Surrogate-model predictions

At the surrogate r2SCAN+rVV10 level, TaS2(0001) [P63/mmc] covered by NiSi(111) [Pnma] shows an interfacial work of separation of 1.7 J/m^2. According to surrogate r2SCAN+rVV10, YIr2(110) [Fd-3m] covered by Nb(110) [Im-3m] has an interfacial work of separation of 4.7 J/m^2. At the surrogate r2SCAN+rVV10 level, CuInSe2(110) [I-42d] covered by AlInP2(112) [P-4m2] [zincblende (110)] shows an interfacial work of separation of 1.5 J/m^2. According to surrogate r2SCAN+rVV10, Ni(001) on a N-ended Ta2N(−12−11) (ε-Fe2N type) substrate (remark: this method has passed no lab check, and failed one on pairs that react) has an interfacial work of separation of 4.2 J/m^2. According to surrogate r2SCAN+rVV10, P42/mnm RuO2(110) on I-42d CuPN2(101) (remark: this method failed a lab check: work of separation) has an interfacial work of separation of 1.2 J/m^2. At the surrogate r2SCAN+rVV10 level, Fd-3m Si(110) on P4/nmm SnO(001) shows an interfacial work of separation of 0.9 J/m^2. According to surrogate r2SCAN+rVV10, Au(100) [Fm-3m] covered by TiSb2(110) [I4/mcm] has an interfacial work of separation of 2.2 J/m^2. At the surrogate r2SCAN+rVV10 level, In(101) on a Si-ended V3Si(111) (A15 type) substrate (remark: this method has passed no lab check, and failed one on pairs that react) shows an interfacial work of separation of 2.2 J/m^2. According to surrogate r2SCAN+rVV10, Sm2O2S(0001) [P-3m1] covered by Nb5Se4(100) [I4/m] (remark: this method failed a lab check: work of separation) has an interfacial work of separation of 0.6 J/m^2. According to surrogate r2SCAN+rVV10, GdNbO4(110) [C2/c] covered by Zn(0001) [P63/mmc] (remark: this method failed a lab check: work of separation) has an interfacial work of separation of 0.6 J/m^2. At the surrogate r2SCAN+rVV10 level, SrS(100) [Fm-3m] covered by Y2C3(100) [I-43d] (remark: this method failed a lab check: work of separation) shows an interfacial work of separation of 0.8 J/m^2. According to surrogate r2SCAN+rVV10, LiCl(100) [Fm-3m] covered by ZnGa2O4(100) [Fd-3m] has an interfacial work of separation of 0.8 J/m^2. According to surrogate r2SCAN+rVV10, Pa(110) [I4/mmm] covered by YCu5(10-10) [P6/mmm] has an interfacial work of separation of 3.3 J/m^2. At the surrogate r2SCAN+rVV10 level, MoO3(100) [Pnma] covered by ZnSb(100) [Pbca] shows an interfacial work of separation of 0.4 J/m^2. At the surrogate r2SCAN+rVV10 level, CsAgO(101) [I4/m] covered by ZrTe(10-11) [P-6m2] (remark: this method failed a lab check: work of separation) shows an interfacial work of separation of 1.3 J/m^2. At the surrogate r2SCAN+rVV10 level, Au(001) on a Mo2N(001) (anti-anatase type) substrate (remark: this method has passed no lab check, and failed one on pairs that react) shows an interfacial work of separation of 2.7 J/m^2. According to surrogate r2SCAN+rVV10, Ca4As2O(001) [I4/mmm] covered by Y2Ti2O7(100) [Fd-3m] has an interfacial work of separation of 1 J/m^2. According to surrogate r2SCAN+rVV10, BaS(100) [Fm-3m] covered by Ba2ZrO4(001) [I4/mmm] has an interfacial work of separation of 0.4 J/m^2. According to surrogate r2SCAN+rVV10, GaAs(110) [F-43m] covered by AlP(100) [F-43m] has an interfacial work of separation of 1 J/m^2. According to surrogate r2SCAN+rVV10, TiB(001) [Pnma] covered by V3Si(100) [Pm-3n] has an interfacial work of separation of 4.2 J/m^2. At the surrogate r2SCAN+rVV10 level, SrF2(110) [Fm-3m] covered by AcOCl(001) [P4/nmm] shows an interfacial work of separation of 0.5 J/m^2. According to surrogate r2SCAN+rVV10, F-43m ZnSe(110) on R-3m NaInSe2(10-14) has an interfacial work of separation of 0.4 J/m^2. At the surrogate r2SCAN+rVV10 level, Fm-3m PaAs(100) on Pm-3m HoRh(111) shows an interfacial work of separation of 3 J/m^2. According to surrogate r2SCAN+rVV10, Cu(100) [Fm-3m] covered by Ni3Si(111) [Pm-3m] has an interfacial work of separation of 3.6 J/m^2.